Surrogate-model predictions for real and hypothetical materials (not first-principles results):

[ML-r2SCAN] Hf2Ti7Nb7C14N in Cm: E_f = -0.93 eV atom⁻¹
[ML-r²SCAN+rVV10 with HSE06 band edges] monolayer ZrSe3 supported on ZrSiTe (remark: this method failed a lab check): Φ_Bn = 0.41 eV
[ML-r2SCAN] TiV8CuSe16 in No. 67: modulus of rigidity (G) = 33.3 GPa
[ML-r2SCAN] Ba3CoSi4 in No. 59, (010) face: surface energy per unit area = 0.41 J/m2
[ML-RPBE] SrO (strontia) in No. 225, (100) face: RPBE ΔE_ads(*C) = 4.80 eV
[ML-r2SCAN] BiAg2Te3 in No. 4: bulk modulus = 40.1 GPa
[ML-r²SCAN+rVV10] monolayer arsenene supported on Tl (10-10): energy per unit area to separate the interface into unrelaxed slabs = 0.42 J/m2
[an ML model of the study of adsorption in HSE06 (starting from r²SCAN+rVV10's structures)] RhIn in No. 62, (201) face: HSE06 adsorption energy of CO = -1.91 eV
[ML-HSE06] HoCoB5O10 in C2 (remark: 4f levels left out): estimated band gap = 5.08 eV
[ML-r²SCAN+rVV10 with HSE06 band edges] film of BaHBr (101) on InSb (110): E_v(film) - E_v(substrate) = -2.41 eV
[ML-r2SCAN] amorphous La51Al49 oxide (remark: a learned potential made the glass): total dielectric constant (electronic + ionic) = 17.3
[ML-r2SCAN] Ti8N7 in C2/m, (31-1) surface: surface energy per unit area = 1.64 J/m2
[ML-RPBE] Ti3Ag in Pm-3n, (100) surface: RPBE ΔE_ads(*S) = -3.53 eV
[ML-r2SCAN] Hf2RuCu in No. 123: bulk resistivity at room temperature = 21.2 micro-ohm cm
[ML-r2SCAN] NdHgSn in P63/mmc, (10-14) surface: surface energy per unit area = 0.81 J/m2
[ML-r²SCAN+rVV10 with HSE06 band edges] monolayer SnO supported on Pt (111) (remark: this method failed a lab check): Φ_Bn = 1.79 eV